Estimates, from a fitted model

For each compound: ML-estimated mean atomic volume [Å³ per atom]; ML-estimated rigidity modulus [gigapascals]; ML-estimated enthalpy of formation [eV/at.]; ML-estimated Debye temperature [kelvin]; ML-estimated modulus of compression [GPa]
DyBiAs (dysprosium bismuth arsenide) = 25.9 29.0 -0.92 190 63
AgRuO2 (silver ruthenium oxide) = 12.53 41.8 -0.73 300 167
DyAl1.2Rh0.8Si2 (dysprosium aluminum rhodium silicide) (P-3m1) = 17.27 69 -0.82 400 115
CaPtP (calcium platinum phosphide) = 19.54 46.3 -1.17 290 108
Al2CoRuO6 (aluminum cobalt ruthenium oxide) = 9.56 88 -2.32 600 201
GdH6NCl2O8 = 11.78 11.4 -1.02 280 25.8
ZnH6I2O3 = 15.40 7.9 -0.97 190 16.6
Co1.9Nd0.1O (cobalt neodymium oxide) = 10.67 61 -0.88 410 176
Ce3Ni2B2O3 = 13.56 64 -2.07 370 142
Ba19Al9N9 = 30.7 13.4 -0.58 170 30.7
La8Ni4Cl7 = 25.6 19.7 -1.58 220 48.9
In3AsSe3 = 28.4 16.0 -0.57 190 31.5
NaLaP2S6 = 22.7 16.3 -1.17 250 34.5
intermetallic GdPbOs = 22.3 47.8 -0.30 210 106
GeH9B3N2Cl3 = 12.32 6.6 -0.55 250 12.7
Mg2V4Zn3S15 (magnesium vanadium zinc sulfide) = 21.3 19.0 -0.96 290 41.2
Li14Se2Cl8O = 16.56 22.7 -1.89 390 36.0
P-1 FeH2Ba3OCl9 = 23.7 10.4 -2.12 190 26.4
Gd9K5O5 (gadolinium potassium oxide) = 27.4 18.3 -1.57 200 37.5
intermetallic Sn3Ir5 = 17.19 76 -0.19 270 211
PtSe2Cl = 22.5 17.2 -0.39 180 37.1
NdH2S0.34Se0.66O5F = 11.88 23.4 -2.07 340 61
intermetallic EuNi12 = 12.26 74 -0.10 390 162
CeCo6B4 = 10.15 115 -0.41 550 222
SrH5C6N2O6 = 10.66 12.3 -0.87 330 22.8
intermetallic EuGa3Rh2 = 17.80 48.5 -0.73 270 108
intermetallic Ga5NiSm = 17.59 49.8 -0.51 340 89
KTa4C2O6 = 13.27 96 -2.22 410 171
NiNb2H2F14 = 13.28 16.3 -2.73 290 17.6
ReHSi4O4 = 15.32 33.3 -1.62 370 52
SmRhSi4 (samarium rhodium silicide) = 16.88 72 -0.66 450 127
MgZrNb2S8 (magnesium zirconium niobium sulfide) = 20.8 28.7 -1.31 300 54